Properties predicted by machine learning.

Formula, Symmetry, System, Functional, Remark, (+1/0) thermodynamic transition level above the valence band edge [eV]
YSc3Se6, P21/m, Cr on Sc's site, ML-DD-RSH-CAM, further charges may be stable, 0.01
CdZnO₂, "Pna2₁, orthorhombic", I replacing O, ML-HSE06, further charges may be stable, 1.58
LaNbO₄, "C2/c, monoclinic", F replacing O, ML-r2SCAN with HSE06 band edges, further charges may be stable, 4.17
AgCd₂AlTe₄, "I4̄2m, tetragonal", Ho replacing Ag, ML-HSE06, further charges may be stable; 4f levels left out, 1.74
Mg(OH)F, "R3̄m, rhombohedral", antisite O on the F sublattice, ML-DD-RSH-CAM, further charges may be stable, 2.79
Y₂CuS₄, "P2₁/c, monoclinic", S vacancy, ML-DD-RSH-CAM, further charges may be stable, 2.14
InP, F-43m, Sn on In's site, ML-HSE06, further charges may be stable, 1.41
Ga₃AlN₄, "Pm, monoclinic", Sr replacing Ga, ML-r2SCAN with HSE06 band edges, further charges may be stable, 0.47
SrCN2, R-3m, O on N's site, ML-r2SCAN with HSE06 band edges, further charges may be stable, 3.03
wurtzite-stannite Cu₂ZnSnS₄, -, Sb replacing Sn, ML-r2SCAN with HSE06 band edges, further charges may be stable, 0.53
Sr₃GeO₅, "P4/ncc, tetragonal", Ge vacancy, ML-r2SCAN with HSE06 band edges, further charges may be stable, 0.97
Li₃InN₂, "P2₁/c, monoclinic", N vacancy, ML-HSE06, further charges may be stable, 2.28